Machine-learned estimates follow: all values approximate what the named method would give, and none is a calculation or measurement. Some random noise has been added.

For a defect pair of a lithium interstitial and a hydrogen interstitial in Ge, we find the estimated DFT-HSE06 E_bind for neutral defects (positive means attraction) to be 0.8 eV.
Within estimated DFT-HSE06, the cumulative binding energy for a single In3V defect in Si-I (remark: all defects neutral) comes to 4.9 eV.
The value we adopt for the estimated DFT-HSE06 association energy for neutral pair from neutral constituents (positive means attraction) of the Crᵢ–Li_Si complex in Si-I is 2.7 eV.
What does estimated DFT-HSE06 give for the pair binding energy for neutral defects (energy released on pairing) of the Hf$_{Ge}$-Mo$_{i}$ complex in germanium (Ge)? 1.7 eV.
In the case of a pair made of an Au substitutional and a vanadium substitutional in diamond-cubic germanium (Fd-3m), the binding energy (isolated defects minus complex) for neutral defects from estimated DFT-HSE06 is 0.6 eV.
The estimated DFT-HSE06 prediction for the binding energy (positive if they attract) (between neutral defects) of the indium-manganese pair (In_Si–Mn_i) in diamond cubic silicon is about 1.6 eV.
If estimated DFT-HSE06 is used for the vacancy-dopant cluster CBV in elemental silicon-I, the resulting vacancy-dopant cluster binding energy (amount by which the neutral cluster lies below all its isolated neutral parts) is 1.28 eV.
